Formula; Symmetry; Theory; Direct absorption onset at α = 1 μm⁻¹ [eV]
KSH (potassium sulfhydrate); #11; ML-r2SCAN shifted to the HSE06 gap; 4.57